Estimates, from a fitted model

# ML-estimated band gap [eV]; ML-estimated volume per atom V₀ [Å³]; ML-estimated Young's modulus [GPa]; ML-estimated ΔH_f [eV/atom]
Sr₃LuO₃F₃ = 6.27, 16.0, 123, -3.81
BaSnS₂.₇Se₀.₃ = 2.07, 27, 52, -1.36
RbMn₂AlGa₂Se₇ = 2.48, 27, 38.4, -0.97
AlSe₃ = 1.73, 26, 28.4, -0.67
CdAl2Se2S1.8Te0.2 = 3.20, 24, 54, -1.06
Ga₄Sb₃S₁₀ = 2.15, 24, 42.2, -0.62
Lu₂O₂.₉₇Se₀.₀₃ = 5.47, 14.1, 194, -3.90
CsBr₀.₇PbI₂.₃ = 1.96, 44, 17.5, -1.15
Li0.97Na0.03EuAsS3 = 1.75, 22, 48.3, -1.31
dysprosium indate = 3.65, 14.0, 172, -2.92
Sr₁.₉₄Ba₀.₀₆ZnO₂Cl₂ = 3.67, 18.3, 83, -2.67
KYbO2 = 4.47, 15.3, 128, -3.01
Ge₀.₉Sn₀.₁Se = 1.08, 24, 41.8, -0.29
Os0.99Rh0.01S2 = 2.03, 14.8, 330, -0.51
Sr₂Ni₀.₉₅Ca₀.₀₅WO₆ = 3.17, 12.3, 174, -2.64
Ba2.91Sr0.09Ru2O7 (C2/c) = 0.23, 14.9, 120, -2.26